ML-r²SCAN+rVV10 gives a-Ga0.07Ge0.46Si0.16Te0.31 (remark: a learned potential made the glass) a formation energy of 0.08 eV/atom.